| formula | space group | theory | remark | highest-frequency Γ mode without LO–TO splitting [cm^-1] |
|---|---|---|---|---|
| DyNaSe2 | #194 | ML-r²SCAN+rVV10 | without LO-TO splitting | 208 |
| Li3TaO4 | P63mc | ML-PBE0 | without LO-TO splitting | 862 |
| Mg6MnS8 | #225 | ML-r2SCAN meta-GGA | without LO-TO splitting | 354 |
| Ba3Cd3CuPd2 | P4/mmm | ML-r²SCAN+rVV10 | without LO-TO splitting | 159 |
| O7Rh2S2 | #32 | ML-r²SCAN+rVV10 | without LO-TO splitting | 1074 |
| Ag4HgSi2Te7 | #9 | ML-r2SCAN meta-GGA | without LO-TO splitting | 375 |
| Ga3Sc4Sr | #123 | ML-r2SCAN meta-GGA | without LO-TO splitting | 241 |
| Ga2V | #70 | ML-r2SCAN meta-GGA | without LO-TO splitting | 283 |
| LaZn2Al2 | I4/mmm | ML-r2SCAN meta-GGA | without LO-TO splitting | 286 |
| InKO8S2 | #12 | ML-r²SCAN+U | without LO-TO splitting | 1290 |
| CaKO4V | #63 | ML-r2SCAN meta-GGA | without LO-TO splitting | 914 |
| CoO8S2Sr | #148 | ML-r²SCAN+U | without LO-TO splitting | 1205 |
| Bi4O3Te3 | #160 | ML-r²SCAN+rVV10 | without LO-TO splitting | 396 |
| C5Ca4N10Zn | #82 | ML-r²SCANh | without LO-TO splitting | 2261 |
| HoMo2O8Rb | #15 | ML-r2SCAN meta-GGA | without LO-TO splitting | 935 |
| BaPr2S5Zn | #140 | ML-r2SCAN meta-GGA | without LO-TO splitting | 377 |
| As2FrNbO8 | #12 | ML-r2SCAN meta-GGA | without LO-TO splitting | 1030 |
| Sm3ScAl2O9 | P-3c1 | ML-r2SCAN meta-GGA | without LO-TO splitting | 773 |
| O5Sc3 | #12 | ML-r2SCAN meta-GGA | without LO-TO splitting | 813 |
| AuO4Sc | #109 | ML-r²SCAN+U | without LO-TO splitting | 738 |
| Al12Cu6Sn2Ti | #186 | ML-r2SCAN meta-GGA | without LO-TO splitting | 389 |
| MnZrCl6 | P-31c | ML-r²SCAN+U+rVV10 | without LO-TO splitting | 344 |
| MnTe5Zn4 | #156 | ML-r2SCAN meta-GGA | without LO-TO splitting | 214 |
| C18H16MnP5O4 | #2 | ML-r²SCAN+rVV10 | without LO-TO splitting | 3116 |